Surrogate-model predictions

We ran ML-HSE06 on a beryllium–phosphorus defect pair (Be_Si–P_Si) in low quartz (silicon dioxide) and found that its binding energy Eb for neutral defects (positive means attraction) is 5.9 eV. We ran estimated HSE06 on a strontium–chromium defect pair (Sr_Ga–Crᵢ) in gallium(III) nitride (GaN) and found that its binding energy Eb for Sr_Ga′ + Crᵢ•• -> (Sr_Ga–Crᵢ)• (positive means attraction) is 1.45 eV. When a gold–strontium defect pair (Au_Si–Sr_Si) in 4H-silicon carbide in P6₃mc, #186 is calculated with ML-HSE06, the binding energy Eb for EF at the CBM (positive means attraction) is -1.32 eV. We ran ML-predicted HSE06 on a calcium–lanthanum defect pair (Ca_Al–La_Al) in aluminum nitride (AlN) and found that its binding energy Eb for EF at midgap (positive means attraction) is -0.03 eV.